Predictions of a model fitted to DFT for real and hypothetical materials (not simulated directly)

Calculations on SrSnO3(001) covered by Sn(100) with ML-r2SCAN+rVV10 with HSE06 band edges yield a ΦBn of 0.21 eV.

Calculations on InZr3F15 (indium zirconium fluoride) (R-3c) with ML-HSE06 yield an electronic contribution to the dielectric constant of 2.48.

With ML-HSE06, we obtain for Rb2PbHf3O8 (R3m) a predicted electronic band gap of 4.71 eV.

With ML-r2SCAN+rVV10 with HSE06 band edges, we obtain for P42/mnm CoGa3(100) on Fm-3m NaBr(110), fit 3 (remark: this method failed a lab check) a ΦBn of 1.96 eV.

With ML-r2SCAN, we obtain for Ba5Ge3 (barium germanide) (P4/ncc) a predicted electronic band gap of 0.00 eV.

With ML-HSE06 with spin–orbit coupling, we obtain for Ga0.5In0.5Sb/AlSb0.75As0.25 (substrate: GaSb(001)) (remark: this method failed a lab check) an Ev(In0.5Ga0.5Sb) - Ev(AlAs0.25Sb0.75) of 0.69 eV.

Calculations on amorphous Sb88Sr12 oxynitride with 29% N with an ML model of a learned potential yield a volumetric mass density of 5.03 g cm⁻³.

With ML-HSE06 with spin–orbit coupling, we obtain for In0.8125Al0.1875As0.5P0.5/In0.1875Al0.8125As0.5Sb0.5 (substrate: InP(110)) (remark: this method failed a lab check) an Ev(In0.8125Al0.1875As0.5P0.5) - Ev(In0.1875Al0.8125As0.5Sb0.5) of -0.42 eV.

With ML-r2SCAN+U, we obtain for TlSe2ScBr8 (P2/m) a CBM effective mass of 1.20 mₑ.

Calculations on Ge2N3H (P6_3/m) with ML-r2SCAN yield a hole mass of 2.24 mₑ.

With ML-r2SCAN+rVV10 with HSE06 band edges, we obtain for 1L WSSe (S side down)/Nb2CS2 (remark: this method failed a lab check) a ΦBn of 1.51 eV.

With ML-r2SCAN, we obtain for (TeO2)0.919(Ta2O5)0.081 glass (remark: a learned potential made the glass) a static dielectric constant ε0 of 24.2.

Calculations on a neutral Na vacancy in Ag2NaNbO4 (P-42m) (Na-rich) with ML-r2SCAN yield a defect formation enthalpy ΔHf of 3.65 eV.

Calculations on PmP2O6Br (P4_32_12) with ML-r2SCAN (remark: 4f levels left out) yield a predicted electronic band gap of 5.36 eV.

With ML-r2SCAN, we obtain for spinel MgAl2S4 an average lattice thermal conductivity κL at 300 K without isotope scattering (Boltzmann transport equation, r2SCAN) of 10.9 W/mK.

With ML-r2SCAN+rVV10, we obtain for KCa2YTe4 (potassium calcium yttrium telluride) (Cmmm) (remark: without LO-TO splitting) a highest phonon wavenumber at q = 0 (without LO–TO splitting) of 206 cm^-1.